Estimates for ideal, clean interfaces

Compound & Method & Remark & Work of separation W$_{sep}$ [J m⁻²] \\
\hline
interface between Pt$_{3}$Sn(111) and wolframite-structured MgWO$_{4}$(010) & ML-estimated r2SCAN+rVV10 & this method failed a lab check: a work of adhesion's change between two substrates & 0.66 \\
ScAs(100) on Yb(111) & ML-estimated r2SCAN+rVV10 & - & 1.56 \\
interface between TiAl(101) and FeB-structured TiSi(001) & ML-estimated r2SCAN+rVV10 & this method has passed no lab check, and failed one on pairs that react & 3.05 \\
Pt$_{2}$Si(112) on Cr$_{3}$C$_{2}$(101) & ML-estimated r2SCAN+rVV10 & - & 3.49 \\
Pm-3m YAg(110) on Pm-3m Cu3Au(111) & ML-estimated r2SCAN+rVV10 & - & 2.73 \\
NbAu$_{2}$(10$\bar{1}$0) on TiSi(001) & ML-estimated r2SCAN+rVV10 & - & 3.68 \\
Sn(101) on Mo(110) & ML-estimated r2SCAN+rVV10 & - & 3 \\
Cu$_{2}$GeTe$_{3}$(010) on SrNiF$_{6}$(11$\bar{2}$0) & ML-estimated r2SCAN+rVV10 & this method failed a lab check: work of separation & 0.59 \\
Pm-3m Pd3Sn(100) on Pnma LaYO3(100) & ML-estimated r2SCAN+rVV10 & this method failed a lab check: work of separation & 1.52 \\
interface between Pt$_{3}$Sn(111) and C-terminated antiperovskite-structured Ti$_{3}$AlC(001) & ML-estimated r2SCAN+rVV10 & this method has passed no lab check, and failed one on pairs that react & 3.52 \\
Bi$_{4}$Se$_{3}$(0001) on Pd$_{3}$Sn(111) & ML-estimated r2SCAN+rVV10 & - & 1.09 \\
Ir$_{2}$Si(100) on Sr$_{2}$Si(001) & ML-estimated r2SCAN+rVV10 & this method failed a lab check: work of separation & 2.58 \\
LaGa$_{2}$(10$\bar{1}$2) on Mg$_{3}$NF$_{3}$(100) & ML-estimated r2SCAN+rVV10 & this method failed a lab check: work of separation & 1.08 \\
LuS(100) on AlInAs$_{2}$(112) [zincblende (110)] & ML-estimated r2SCAN+rVV10 & this method failed a lab check: work of separation & 1.01 \\
Zr(10$\bar{1}$0) on trigonal SiO$_{2}$(01$\bar{1}$1) & ML-estimated r2SCAN+rVV10 & this method failed a lab check: work of separation & 2.59 \\
GaAs(111)B on CeO$_{2}$(111) & ML-estimated r2SCAN+rVV10 & - & 0.97 \\
InTe(100) on VP(10$\bar{1}$0) & ML-estimated r2SCAN+rVV10 & - & 0.97 \\
Hf(10$\bar{1}$0) on MgCN$_{2}$(01$\bar{1}$2) & ML-estimated r2SCAN+rVV10 & this method failed a lab check: work of separation & 1.79 \\
CuGaS$_{2}$(101) on Ba$_{3}$As$_{2}$O$_{8}$(01$\bar{1}$2) & ML-estimated r2SCAN+rVV10 & - & 0.82 \\
Cmcm InPO4(010) on I4/mmm Ba2HfS4(110) & ML-estimated r2SCAN+rVV10 & - & 1.04 \\
YGe$_{3}$(010) on HfPdSn(100) & ML-estimated r2SCAN+rVV10 & this method failed a lab check: work of separation & 2.57 \\
P63/mmc Cd(0001) on Pm-3m NiAl(111) & ML-estimated r2SCAN+rVV10 & - & 2.29 \\
NiSb(10$\bar{1}$0) on Co$_{2}$MnGe(111) & ML-estimated r2SCAN+rVV10 & - & 2.94 \\
interface between Ta(110) and ζ-Fe2N-structured W$_{2}$C(101) & ML-estimated r2SCAN+rVV10 & this method has passed no lab check, and failed one on pairs that react & 5.06 \\
interface between Rh(001) and TiAl-terminated antiperovskite-structured Ti$_{3}$AlN(001) & ML-estimated r2SCAN+rVV10 & this method has passed no lab check, and failed one on pairs that react & 5.13 \\
Sr$_{2}$Si(001) on NaMgF$_{3}$(010) & ML-estimated r2SCAN+rVV10 & - & 0.64 \\
TiAl$_{3}$(001) on WB(112) & ML-estimated r2SCAN+rVV10 & - & 4.2 \\
PaIr$_{3}$(111) on BaAg$_{2}$(011) & ML-estimated r2SCAN+rVV10 & - & 2.13 \\
Fd-3m LaMg2(100) on Pm-3m TbHg(110) & ML-estimated r2SCAN+rVV10 & - & 1.94 \\
AlInP$_{2}$(001) [zincblende (100)] on SrBi$_{2}$Ta$_{2}$O$_{9}$(100) & ML-estimated r2SCAN+rVV10 & - & 1.33 \\
PdTe$_{2}$(0001) on LiCl(100) & ML-estimated r2SCAN+rVV10 & this method failed a lab check: work of separation & 0.23 \\
SrSnO$_{3}$(010) on cubic CdS(100) & ML-estimated r2SCAN+rVV10 & - & 1.38 \\